Surrogate-model predictions

{"compound": "C2/m Ga2O3(100)/P4/nmm PbClF(001)", "method": "ML-estimated r2SCAN+rVV10", "work of separation per unit area [J m⁻²]": 0.37}
{"compound": "P213 PdGa(110)/Fm-3m PbF2(110)", "method": "ML-estimated r2SCAN+rVV10", "remark": "this method failed a lab check: work of separation", "work of separation per unit area [J m⁻²]": 0.47}
{"compound": "Fm-3m Pt(111)/Fm-3m Th(111)", "method": "ML-estimated r2SCAN+rVV10", "work of separation per unit area [J m⁻²]": 5.01}
{"compound": "Pcca BiGaO3(010)/I-4 ZnGa2S4(100)", "method": "ML-estimated r2SCAN+rVV10", "work of separation per unit area [J m⁻²]": 0.3}
{"compound": "Fm-3m HfN(100)/I4/mmm In(110)", "method": "ML-estimated r2SCAN+rVV10", "work of separation per unit area [J m⁻²]": 1.39}
{"compound": "I-4 Zr3Te(110)/Pm-3m LaCd(110)", "method": "ML-estimated r2SCAN+rVV10", "work of separation per unit area [J m⁻²]": 2.49}
{"compound": "I4/mcm Mo5Si3(100)/Fm-3m ThGe(100)", "method": "ML-estimated r2SCAN+rVV10", "work of separation per unit area [J m⁻²]": 3.07}
{"compound": "P63/mmc Sr(10-10)/Pm-3n Mo3Si(100)", "method": "ML-estimated r2SCAN+rVV10", "work of separation per unit area [J m⁻²]": 2.19}
{"compound": "P63/mmc TiSe(10-10)/Fm-3m SrO(100)", "method": "ML-estimated r2SCAN+rVV10", "remark": "this method failed a lab check: work of separation", "work of separation per unit area [J m⁻²]": 0.29}
{"compound": "Cmmm Ta5B6(010)/Fm-3m Mg2Sn(110)", "method": "ML-estimated r2SCAN+rVV10", "remark": "this method failed a lab check: work of separation", "work of separation per unit area [J m⁻²]": 2.39}
{"compound": "Fm-3m Cu(100) on P-31m PbSb2O6(10-11)", "method": "ML-estimated r2SCAN+rVV10", "remark": "this method failed a lab check: work of separation", "work of separation per unit area [J m⁻²]": 1.57}
{"compound": "Fm-3m Pt(110)/Pnma SrRuO3(100)", "method": "ML-estimated r2SCAN+rVV10", "work of separation per unit area [J m⁻²]": 2.83}
{"compound": "P63/mmc Ti2AlN(0001)/R-3m B6As(10-11)", "method": "ML-estimated r2SCAN+rVV10", "remark": "this method failed a lab check: work of separation", "work of separation per unit area [J m⁻²]": 4.3}
{"compound": "Im-3m Fe(110)/Cmcm V2B3(010)", "method": "ML-estimated r2SCAN+rVV10", "work of separation per unit area [J m⁻²]": 4.96}
{"compound": "I41md NbAs(001)/I-42d CuBSe2(110)", "method": "ML-estimated r2SCAN+rVV10", "remark": "this method failed a lab check: work of separation", "work of separation per unit area [J m⁻²]": 2.52}
{"compound": "Fm-3m Co2FeAl(111) on P-62m Pd2Ge(10-10)", "method": "ML-estimated r2SCAN+rVV10", "work of separation per unit area [J m⁻²]": 3.77}
{"compound": "Fm-3m Al(100)/Pnnm FeP2(101)", "method": "ML-estimated r2SCAN+rVV10", "remark": "this method failed a lab check: work of separation", "work of separation per unit area [J m⁻²]": 2.67}
{"compound": "Pm-3m BaMoO3(111)/P-3m1 ZrS2(0001)", "method": "ML-estimated r2SCAN+rVV10", "remark": "this method failed a lab check: work of separation", "work of separation per unit area [J m⁻²]": 1.95}
{"compound": "P6/mmm ZrB2(10-11) on Fm-3m K2O(111)", "method": "ML-estimated r2SCAN+rVV10", "remark": "this method failed a lab check: work of separation", "work of separation per unit area [J m⁻²]": 0.56}
{"compound": "R-3m BaTiF6(01-12)/Fm-3m SrF2(110)", "method": "ML-estimated r2SCAN+rVV10", "work of separation per unit area [J m⁻²]": 0.58}
{"compound": "Fm-3m Pt(111)/R-3 MgPSe3(0001)", "method": "ML-estimated r2SCAN+rVV10", "remark": "this method failed a lab check: work of separation", "work of separation per unit area [J m⁻²]": 1}
{"compound": "interface between Zn(0001) and Ta2O5(100)", "method": "ML-estimated r2SCAN+rVV10", "remark": "this method failed a lab check: a work of adhesion's change between two substrates", "interface separation energy [J m⁻²]": 0.45}
{"compound": "I4/m Ta4N5(100)/Fm-3m Co(100)", "method": "ML-estimated r2SCAN+rVV10", "work of separation per unit area [J m⁻²]": 2.72}
{"compound": "P4/mbm Mo3B2(110) on I4/mcm Co2B(101)", "method": "ML-estimated r2SCAN+rVV10", "work of separation per unit area [J m⁻²]": 5.31}
{"compound": "P63/mmc Nb2AlC(0001)/Fm-3m Rh(100)", "method": "ML-estimated r2SCAN+rVV10", "work of separation per unit area [J m⁻²]": 6.54}
{"compound": "Fm-3m Cs2ZrCl6(100)/P21/c TaON(100)", "method": "ML-estimated r2SCAN+rVV10", "work of separation per unit area [J m⁻²]": 0.28}
{"compound": "P21/c TaON(100)/Fm-3m SrO(100)", "method": "ML-estimated r2SCAN+rVV10", "work of separation per unit area [J m⁻²]": 1.02}
{"compound": "Pm-3m HfRu(110)/I4/mmm SrO2(001)", "method": "ML-estimated r2SCAN+rVV10", "remark": "this method failed a lab check: work of separation", "work of separation per unit area [J m⁻²]": 5.86}
{"compound": "P42/mnm Ti2N(111) on Fm-3m Pd(110)", "method": "ML-estimated r2SCAN+rVV10", "work of separation per unit area [J m⁻²]": 4.87}
{"compound": "R-3m B13C2(0001)/Pm-3m Pd3Sn(100)", "method": "ML-estimated r2SCAN+rVV10", "work of separation per unit area [J m⁻²]": 3.88}
{"compound": "interface between RuAl(110) and Si2N2O(110)", "method": "ML-estimated r2SCAN+rVV10", "remark": "this method failed its lab check", "interface separation energy [J m⁻²]": 2.1}
{"compound": "I4/mmm Hf3Te2(001)/P6/mmm BaAg5(10-10)", "method": "ML-estimated r2SCAN+rVV10", "work of separation per unit area [J m⁻²]": 0.88}